Q: What does ML-DFT (r2SCAN) give for Ru2Mo in P-3m1, No. 164?
A: The plasma frequency is 7.39 eV.

Q: What does ML-DFT (PBEsol) give for Li5MoN10 in C2/m, No. 12?
A: The shear modulus is 26.0 GPa.

Q: What does an ML model of a dielectric-dependent hybrid + spin-orbit coupling give for KTa0.25Nb0.75O3/Ba0.5Ca0.5Zr0.25Hf0.75O3 on Ca0.5Pb0.5Zr0.5Sn0.5O3(001) (remark: this method failed a lab check)?
A: The band offset VBM(KTa0.25Nb0.75O3) − VBM(Ba0.5Ca0.5Zr0.25Hf0.75O3) is 0.57 eV.

Q: What does ML-r²SCAN+rVV10 with HSE06 band edges give for the orthorhombic W2C(111)/orthorhombic OsAs2(101) contact (remark: this method failed a lab check)?
A: The n-type barrier height is 0.62 eV.

Q: What does ML-DFT (r2SCAN) give for AgBiGe3Te5 in R3m?
A: The bulk elastic modulus is 36.2 GPa.

Task: estimate the ML-r²SCAN+rVV10 result for the (21-31) surface of SrAg3Zn2 in P6/mmm.
Answer: surface energy 1.08 J/m2

Task: estimate the ML-DFT (r2SCAN) result for Zr–N glass (69 at.% Zr and 31 at.% N) (remark: a learned potential made the glass; the modulus is about 15% above a fully relaxed glass's).
Answer: E-modulus 143 GPa

Q: What does ML-DFT (r2SCAN) give for Ta3WMoAs4 in P2_1/m, No. 11?
A: The bulk elastic modulus is 171 GPa.

Task: estimate the ML-DFT (r2SCAN) result for the (0001) surface of Ge2BiTe in P-3m1.
Answer: r²SCAN adsorption energy of F 0.69 eV

Q: What does ML-r²SCAN+rVV10 give for C7H14BrNaO9P2 in P-1, No. 2?
A: The hole effective mass is 11.3 m₀.

Q: What does ML-r²SCAN+rVV10 with HSE06 band edges give for Cu(001) on CaCO3(10−14) (calcite structure)?
A: The n-type barrier height is 3.50 eV.

Task: estimate the ML-r²SCAN+rVV10 result for a (01-18)-oriented RbBiTe2 surface in R-3m, No. 166.
Answer: IP 4.67 eV

Task: estimate the ML-hybrid DFT (HSE06) result for Ba24Zr5VO36 in P-1, No. 2.
Answer: predicted band gap 2.86 eV

Task: estimate the ML-r²SCAN+rVV10 result for Ba3SnO6 in R-3.
Answer: shear modulus 20.9 GPa

Task: estimate the ML-DFT (r2SCAN) result for a (10-11) slab of chromium diboride (CrB2) in P6/mmm, No. 191.
Answer: surface energy 1.66 J/m2

Q: What does ML-r²SCAN+rVV10 give for a film of fluorite-type NiSi2(110) on trigonal Zr5Te6(11-20), coincidence cell 2 (remark: this method failed a lab check)?
A: The W_sep is 1.70 J/m2.